Crystal  Functional  Remark  Hole barrier from the first layer into the second [eV]
interface of Ga₀.₆₂₅In₀.₃₇₅As with AlSb grown on GaSb(001)  ML-HSE06+SOC  this method failed a lab check  0.04
interface of Hg₀.₅₆₂₅Cd₀.₄₃₇₅S₀.₆₂₅Se₀.₃₇₅ with MgSe grown on GaP₀.₆₂₅Sb₀.₃₇₅(110)  ML-HSE06+SOC  this method failed a lab check  0.94
In0.75Ga0.25As0.8125P0.1875/In0.1875Al0.1875Ga0.625As on In0.125Ga0.875As(001)  ML-HSE06+SOC  this method failed a lab check  0.20
interface of In₀.₆₈₇₅Al₀.₁₂₅Ga₀.₁₈₇₅P with GaSb₀.₃₁₂₅P₀.₆₈₇₅ grown on AlP(001)  ML-HSE06+SOC  this method failed a lab check  -0.73